ML-DFT (r2SCAN) predicts that zinc magnesium phosphide (Zn2MgP) (Cmcm) has a Debye characteristic temperature of 359 K.

ML-DFT (r2SCAN) gives Y9Si8P4Ir6Pd6 (Immm) a Debye characteristic temperature of 379 K.

ML-DFT (r2SCAN) gives V2Co2Rh (P4/mbm) a Debye characteristic temperature of 507 K.

ML-DFT (r2SCAN) predicts that ClPd4Sn12 (Im-3) has a Debye characteristic temperature of 179 K.

ML-DFT (r2SCAN) predicts that ZrInPd2Al intermetallic (I-4m2) has a Debye characteristic temperature of 281 K.

ML-DFT (r2SCAN) gives Y2PdIn6 intermetallic (Cmmm) a Debye characteristic temperature of 246 K.

ML-DFT (r2SCAN) predicts that Nb16FeCo intermetallic (I4122) has a Debye characteristic temperature of 300 K.

ML-r2SCAN+rVV10 predicts that CuGaTeSe (R3m) has a Debye characteristic temperature of 228 K.

ML-DFT (r2SCAN) predicts that YPa2Pt3 intermetallic (Immm) has a Debye characteristic temperature of 201 K.

ML-r2SCAN+rVV10 gives gallium bismuth phosphide (Ga4Bi3P) (P-43m) a Debye characteristic temperature of 225 K.

ML-DFT (r2SCAN) predicts that Co2NiIr5Pt6 intermetallic (P1) has a Debye characteristic temperature of 348 K.

ML-DFT (r2SCAN) predicts that La3CuZn3 intermetallic (Ibam) has a Debye characteristic temperature of 166 K.